Learned estimates of DFT results (not simulated directly):

## crystalline Hf3WN4 on an amorphous alumina substrate
ML-r²SCAN results
remark: a learned potential made the glass
unrelaxed interfacial separation energy per unit area: 1.05 J/m²

## Cr5B (space group Pmmm)
ML-r²SCAN results
bulk elastic modulus: 139 GPa

## CdS0.5625Se0.4375/GaAs0.5625Sb0.4375 on InP(001)
ML-HSE06+SOC results
remark: this method failed a lab check
valence band offset ΔEv (positive if lower in GaAs0.5625Sb0.4375): -1.42 eV

## Mg5Zn4Ru (space group P-1), (011) surface
ML-r²SCAN results
work function φ: 3.61 eV

## Zn2TeS (space group P-4m2), at 300 K
ML-r2SCAN+rVV10 results
κ_lat without phonon-isotope scattering: 13.3 W/m·K

## SrSF (space group Cmce), interstitial Cu
ML-r2SCAN with HSE06 band edges results
remark: further charges may be stable
charge-state transition level (0/−) referenced to the VBM: 1.99 eV

## Cr solute in Ru at 650 K
ML-r²SCAN results
grain-boundary segregation free energy ΔG_seg: -0.18 eV

## aluminum antimonide/In0.75Al0.25Sb heterojunction, strained to Al0.5625Ga0.4375As0.25Sb0.75 (001)
ML-HSE06+SOC results
remark: this method failed a lab check
conduction band offset ΔEc (positive if lower in AlSb): -0.27 eV